Machine-learning estimates, not calculations

C2/c Cu6Sn5(100) on P63/mmc Cd(10-11)
functional: ML-predicted r²SCAN+rVV10
ideal work of separation (W_sep): 1.5 J m-2

Fm-3m Xe(110) on Cmcm BaZnOS(110)
functional: ML-predicted r²SCAN+rVV10
ideal work of separation (W_sep): 0.2 J m-2

Aem2 Ta3S2(010) on P-421c Pd4Se(110)
functional: ML-predicted r²SCAN+rVV10
ideal work of separation (W_sep): 1.8 J m-2

Fm-3m Ag(100) on I4/mmm Mn3Ga(001)
functional: ML-predicted r²SCAN+rVV10
ideal work of separation (W_sep): 2.6 J m-2

Pm-3m Ni3Si(100) on P42/nmc ZrO2(100)
functional: ML-predicted r²SCAN+rVV10
remark: this method failed a lab check: work of separation
ideal work of separation (W_sep): 1.8 J m-2

Zr2Ni (110) [I4/mcm]/Nb (111) [Im-3m] stack
functional: ML-predicted r²SCAN+rVV10
ideal work of separation (W_sep): 3.8 J m-2

Y2BiO2 (001) [I4/mmm]/LaBi (100) [Fm-3m] stack
functional: ML-predicted r²SCAN+rVV10
ideal work of separation (W_sep): 1.5 J m-2

PtTe2 (0001) [P-3m1]/Sb2TeSe2 (0001) [R3m] stack
functional: ML-predicted r²SCAN+rVV10
remark: this method failed a lab check: work of separation
ideal work of separation (W_sep): 0.4 J m-2

P-31m SrSb2O6(10-11) on Cmc21 Si2N2O(110)
functional: ML-predicted r²SCAN+rVV10
ideal work of separation (W_sep): 1.8 J m-2

RuAl (100) [Pm-3m]/Ta2B (001) [I4/mcm] stack
functional: ML-predicted r²SCAN+rVV10
ideal work of separation (W_sep): 7 J m-2

P-1 HfZrO4(001) [baddeleyite (001)] on Fd-3m La2Sn2O7(100)
functional: ML-predicted r²SCAN+rVV10
ideal work of separation (W_sep): 2 J m-2

Pd4S (100) [P-421c]/MgTiO3 (01-12) [R-3] stack
functional: ML-predicted r²SCAN+rVV10
remark: this method failed a lab check: work of separation
ideal work of separation (W_sep): 1.5 J m-2

ZrS2 (0001) [P-3m1]/RbO (011) [Immm] stack
functional: ML-predicted r²SCAN+rVV10
ideal work of separation (W_sep): 0.4 J m-2

NiS (10-11) [R3m]/Tm2O2S (0001) [P-3m1] stack
functional: ML-predicted r²SCAN+rVV10
remark: this method failed a lab check: work of separation
ideal work of separation (W_sep): 0.8 J m-2

Ti2AlC (0001) [P63/mmc]/CrSb (0001) [P63/mmc] stack
functional: ML-predicted r²SCAN+rVV10
ideal work of separation (W_sep): 3.1 J m-2

MoS2 (0001) [R3m]/ZrS2 (0001) [P-3m1] stack
functional: ML-predicted r²SCAN+rVV10
ideal work of separation (W_sep): 0.3 J m-2

Ccce AuSn4(010) on Pm-3m VRh3(111)
functional: ML-predicted r²SCAN+rVV10
ideal work of separation (W_sep): 2.8 J m-2

Ir (100) [Fm-3m]/TbHg (100) [Pm-3m] stack
functional: ML-predicted r²SCAN+rVV10
ideal work of separation (W_sep): 4.8 J m-2

CuAu (101) bonded to WO2 (111)
functional: ML-predicted r²SCAN+rVV10
remark: this method has passed no lab check, and failed one on pairs that react
separation work: 2 J m-2

P63/mcm Sc5Ge3(0001) on Pnma ZrGe(001)
functional: ML-predicted r²SCAN+rVV10
ideal work of separation (W_sep): 2.4 J m-2

Ti5Al2C3 (0001) [R-3m]/HfTe2 (0001) [P-3m1] stack
functional: ML-predicted r²SCAN+rVV10
ideal work of separation (W_sep): 1.9 J m-2

Fm-3m Rh(111) on Cmmm Ta5B6(010)
functional: ML-predicted r²SCAN+rVV10
ideal work of separation (W_sep): 6.7 J m-2

P4/mmm MnPt(101) on C2/m Lu2Si2O7(110)
functional: ML-predicted r²SCAN+rVV10
remark: this method failed a lab check: work of separation
ideal work of separation (W_sep): 1 J m-2

Ba2ZrO4 (001) [I4/mmm]/YPtSb (100) [F-43m] stack
functional: ML-predicted r²SCAN+rVV10
ideal work of separation (W_sep): 0.8 J m-2

Ca4P2O (001) [I4/mmm]/MgTa2O6 (100) [P42/mnm] stack
functional: ML-predicted r²SCAN+rVV10
ideal work of separation (W_sep): 1.3 J m-2

LuIr2 (110) [Fd-3m]/Nb5Si3 (110) [I4/mcm] stack
functional: ML-predicted r²SCAN+rVV10
ideal work of separation (W_sep): 5.3 J m-2

Ca (100) [Fm-3m]/K2O (111) [Fm-3m] stack
functional: ML-predicted r²SCAN+rVV10
remark: this method failed a lab check: work of separation
ideal work of separation (W_sep): 0.5 J m-2

Cmcm Y3Ge4(001) on Fm-3m MgO(100)
functional: ML-predicted r²SCAN+rVV10
remark: this method failed a lab check: work of separation
ideal work of separation (W_sep): 0.7 J m-2

Fe (100) [Im-3m]/TmNiSb (110) [F-43m] stack
functional: ML-predicted r²SCAN+rVV10
remark: this method failed a lab check: work of separation
ideal work of separation (W_sep): 2.9 J m-2

TaRu (110) [P4/mmm]/CdTe (110) [F-43m] stack
functional: ML-predicted r²SCAN+rVV10
remark: this method failed a lab check: work of separation
ideal work of separation (W_sep): 1.8 J m-2

Re(0001) on ZrO2(101) (tetragonal zirconia structure)
functional: ML-predicted r²SCAN+rVV10
remark: this method failed a lab check: a work of adhesion's change between two substrates
separation work: 1.6 J m-2

P-43m Cu3VSe4(100) on Fd-3m C(100)
functional: ML-predicted r²SCAN+rVV10
ideal work of separation (W_sep): 1.4 J m-2